Surrogate-model predictions for real and hypothetical materials:

## rhodium chromium boride (Rh₂CrB₆) in P6/mmm, #191
ML-r2SCAN meta-GGA results
average interband dielectric loss factor ε″ over the 800–2500 nm band: 32.6

## nickel aluminum silicide (Ni₂AlSi) in P2₁, #4
ML-r2SCAN meta-GGA results
average interband dielectric loss factor ε″ over the 800–2500 nm band: 22.9

## ordered Ge₀.₅Sn₀.₅Mg in Cm, #8
ML-r2SCAN meta-GGA results
average interband dielectric loss factor ε″ over the 800–2500 nm band: 13.8

## ordered Ti₂.₅Zr₀.₅In₂ in P4/mmm, #123
ML-r2SCAN meta-GGA results
average interband dielectric loss factor ε″ over the 800–2500 nm band: 32.9

## GeHfN₂ in I4₁/amd, #141
ML-r2SCAN meta-GGA results
average interband dielectric loss factor ε″ over the 800–2500 nm band: 9.6

## ordered NbGa₀.₅Al₀.₅ in P4̄m2, #115
ML-r2SCAN meta-GGA results
average interband dielectric loss factor ε″ over the 800–2500 nm band: 36.1

## strontium silver oxide (SrAg₆O₈) in Fm3̄m, #225
ML-r2SCAN meta-GGA results
average interband dielectric loss factor ε″ over the 800–2500 nm band: 5.9

## Y2CoCu in Amm2
ML-r2SCAN meta-GGA results
average interband dielectric loss factor ε″ over the 800–2500 nm band: 37.8

## La2IrPt4Al3 in P-4m2
ML-r2SCAN meta-GGA results
average interband dielectric loss factor ε″ over the 800–2500 nm band: 40.5

## intermetallic NbW₂Mo₃ in Cmmm, #65
ML-r2SCAN meta-GGA results
average interband dielectric loss factor ε″ over the 800–2500 nm band: 29.2

## La₂Mg₂Ta₂CuSn₆Pt in Amm2, #38
ML-r2SCAN meta-GGA results
average interband dielectric loss factor ε″ over the 800–2500 nm band: 34.0

## hafnium gold zinc germanide (Hf₂AuZn₄Ge₃) in P4̄m2, #115
ML-r2SCAN meta-GGA results
average interband dielectric loss factor ε″ over the 800–2500 nm band: 38.6

## Cu₂ZnGeTe₄ in P6₃/mmc, #194
ML-r2SCAN meta-GGA results
average interband dielectric loss factor ε″ over the 800–2500 nm band: 11.3

## copper calcium sulfide (CuCaS) in Pnma, #62
ML-r2SCAN meta-GGA results
average interband dielectric loss factor ε″ over the 800–2500 nm band: 2.7

## titanium bismuth arsenide (Ti₂BiAs) in P6₃/mmc, #194
ML-r2SCAN meta-GGA results
average interband dielectric loss factor ε″ over the 800–2500 nm band: 34.9

## Te₄Au₂Sb₇ in C2/m, #12
ML-r2SCAN meta-GGA results
average interband dielectric loss factor ε″ over the 800–2500 nm band: 78.5

## ordered In₀.₅Ga₀.₅CuSn in I4̄m2, #119
ML-r2SCAN meta-GGA results
average interband dielectric loss factor ε″ over the 800–2500 nm band: 49.4

## La2GeIr in Cmc21
ML-r2SCAN meta-GGA results
average interband dielectric loss factor ε″ over the 800–2500 nm band: 30.2

## NaSr₃Mg₇Al₃Zn₂ in P4/mmm, #123
ML-r2SCAN meta-GGA results
average interband dielectric loss factor ε″ over the 800–2500 nm band: 36.1

## La₂BiSbRh₂N₂ in Cmmm, #65
ML-r2SCAN meta-GGA results
average interband dielectric loss factor ε″ over the 800–2500 nm band: 16.5

## intermetallic TiCoMgIn in Amm2, #38
ML-r2SCAN meta-GGA results
average interband dielectric loss factor ε″ over the 800–2500 nm band: 34.5

## Pd₇Ge₂Sn in P6̄m2, #187
ML-r2SCAN meta-GGA results
average interband dielectric loss factor ε″ over the 800–2500 nm band: 27.6

## barium platinum zinc phosphide (BaPtZn₂P) in I4mm, #107
ML-r2SCAN meta-GGA results
average interband dielectric loss factor ε″ over the 800–2500 nm band: 9.5

## Sc₆SbAs₅ in C2/m, #12
ML-r2SCAN meta-GGA results
average interband dielectric loss factor ε″ over the 800–2500 nm band: 9.0

## Sc4BiSeAs2 in P2/m
ML-r2SCAN meta-GGA results
average interband dielectric loss factor ε″ over the 800–2500 nm band: 9.7

## CeTeSe in Immm, #71
ML-r2SCAN+rVV10 results
average interband dielectric loss factor ε″ over the 800–2500 nm band: 13.2

## intermetallic Pd₂MgSn₄ in C2/m, #12
ML-r2SCAN meta-GGA results
average interband dielectric loss factor ε″ over the 800–2500 nm band: 49.0

## intermetallic BaHf₂Al₂₀ in Fd3̄m, #227
ML-r2SCAN meta-GGA results
average interband dielectric loss factor ε″ over the 800–2500 nm band: 90.9

## magnesium platinum boride (Mg₂Pt₃B₁₀) in P6/mmm, #191
ML-r2SCAN meta-GGA results
average interband dielectric loss factor ε″ over the 800–2500 nm band: 17.3

## intermetallic Sc₄Os₂PdZn in R3̄m, #166
ML-r2SCAN meta-GGA results
average interband dielectric loss factor ε″ over the 800–2500 nm band: 41.5

## intermetallic VNiAu in I4mm, #107
ML-r2SCAN meta-GGA results
average interband dielectric loss factor ε″ over the 800–2500 nm band: 38.7

## intermetallic Hf₆Ga₇Al₁₆ in Fm3̄m, #225
ML-r2SCAN meta-GGA results
average interband dielectric loss factor ε″ over the 800–2500 nm band: 62.8